Surrogate-model predictions for known or invented materials (not calculations)

ML-r2SCAN+rVV10 predicts that amorphous In47W26Zn17Ga10 oxide (remark: a learned potential made the glass) has a density of 6.59 g/cm3.
ML-r2SCAN+rVV10 predicts that amorphous Si₃₁.₉Sr₁₀.₆O₂₃.₆N₃₃.₉ (remark: a learned potential made the glass) has a density of 3.32 g/cm3.
ML-r2SCAN+rVV10 gives amorphous Si76Mo24 oxynitride with 35% N (remark: a learned potential made the glass) a density of 3.34 g/cm3.
ML-r2SCAN+rVV10 predicts that amorphous Sn80B14Al6 oxynitride with 59% N (remark: a learned potential made the glass) has a density of 5.83 g/cm3.
ML-r2SCAN predicts that amorphous iron-lanthanum-hafnium-tungsten (47 at.% Fe, 22 at.% La, 22 at.% Hf and 9 at.% W) (remark: a learned potential made the glass) has a density of 9.60 g/cm3.
ML-r2SCAN+rVV10 gives amorphous Mg/Bi-doped SiO₂ (17 cation % Mg and 6 cation % Bi) (remark: a learned potential made the glass) a density of 2.76 g/cm3.
ML-r2SCAN+rVV10 predicts that amorphous Sn-Ga-In-Zn-O (cation ratio Sn:Ga:In:Zn = 32:27:25:16) (remark: a learned potential made the glass) has a density of 6.25 g/cm3.
ML-r2SCAN+rVV10 gives amorphous Al77Co16Sr7 oxynitride with 7% N (remark: a learned potential made the glass) a density of 3.56 g/cm3.
ML-r2SCAN+rVV10 gives amorphous B₃₁.₉Si₁₃.₇O₁₂.₅N₄₁.₉ (remark: a learned potential made the glass) a density of 2.44 g/cm3.
ML-r2SCAN predicts that amorphous Cu46B30Ti24 (remark: a learned potential made the glass) has a density of 6.56 g/cm3.
ML-r2SCAN+rVV10 gives amorphous Sn-Ga-La-O (cation ratio Sn:Ga:La = 50:34:16) (remark: a learned potential made the glass) a density of 6.17 g/cm3.
ML-r2SCAN+rVV10 gives amorphous Bi49Pb43Ba8 oxide (remark: a learned potential made the glass) a density of 7.95 g/cm3.
ML-r2SCAN+rVV10 gives amorphous Si₃₁.₆Y₆.₁Ca₂.₈O₂₇.₉N₃₁.₅ (remark: a learned potential made the glass) a density of 3.24 g/cm3.
ML-r2SCAN+rVV10 predicts that amorphous Ta59Zr27Ti14 oxide (remark: a learned potential made the glass) has a density of 6.73 g/cm3.
ML-r2SCAN+rVV10 predicts that a-Y-Al-O-N (cation ratio Y:Al = 87:13, N/(N+O) = 0.05) (remark: a learned potential made the glass) has a density of 4.91 g/cm3.
ML-r2SCAN+rVV10 predicts that amorphous Hf₁₈.₄Zr₁₅.₃Y₅.₅O₃₁N₂₉.₈ (remark: a learned potential made the glass) has a density of 7.58 g/cm3.